ML-r²SCAN gives BaPdIrSb₂ (I-4m2, tetragonal) a reflectivity at 633 nm of 45 %.
ML-r²SCAN predicts that LiY₃In₃Rh₅ (R-3m, rhombohedral) has a reflectivity at 633 nm of 59 %.
ML-r²SCAN gives YNi₂As₂ (P-3m1, trigonal) a reflectivity at 633 nm of 45 %.
ML-r²SCAN predicts that CaNdNi₆ (Pm, monoclinic) has a reflectivity at 633 nm of 61 %.
ML-r²SCAN predicts that Mg₂Sn₃ (Immm, orthorhombic) has a reflectivity at 633 nm of 79 %.
ML-r2SCAN+rVV10 gives Ca₃Y₆Er₁₂As₁₉ (Cmmm, orthorhombic) a reflectivity at 633 nm of 36 %.
ML-r²SCAN predicts that Hf4AlAg4Pd19 (Cm) has a reflectivity at 633 nm of 56 %.
ML-r²SCAN gives Y₅Mg₄Hf (Imm2, orthorhombic) a reflectivity at 633 nm of 55 %.
ML-r²SCAN gives Ti₄Nb₄Co (Fmmm, orthorhombic) a reflectivity at 633 nm of 62 %.
ML-r²SCAN gives Zn₄Ni₄MoPd₆Au₃ (F-43m, cubic) a reflectivity at 633 nm of 65 %.
ML-r²SCAN gives ZrIrCu₄ (F-43m, cubic) a reflectivity at 633 nm of 51 %.
ML-r²SCAN gives Fe₃Co₂Ru₃Pt₄ (C2/m, monoclinic) a reflectivity at 633 nm of 68 %.
ML-r²SCAN gives Mg₃RhAu₂ (P4/mmm, tetragonal) a reflectivity at 633 nm of 77 %.
ML-r²SCAN predicts that NiPd₂Ag₄ (R-3m, rhombohedral) has a reflectivity at 633 nm of 66 %.
ML-r²SCAN predicts that Ba₂Mg₃Cu (R-3m, rhombohedral) has a reflectivity at 633 nm of 67 %.
ML-r²SCAN gives CaAg₃Ge₂ (P6₄22, hexagonal) a reflectivity at 633 nm of 56 %.